Within ML-r2SCAN, Nb6V4Ga3Ge3 (P63/mcm) is found to have an elastic constant C12 of 117 GPa.